Estimates for ideal, clean interfaces

P63/mmc Zr(10-10) on I-42m V3S(101) by ML-estimated r²SCAN+rVV10 -> work of separation 3.7 J/m²
Ta(110) (Im$\bar{3}$m) deposited on Zr$_3$AlN(010) (Cmcm) by ML-estimated r²SCAN+rVV10 -> work of separation 4.4 J/m²
NaYS$_2$(0001) (R$\bar{3}$m) deposited on Zn$_3$Mo$_2$O$_9$(001) (P2$_1$/m) by ML-estimated r²SCAN+rVV10 -> work of separation 0.8 J/m²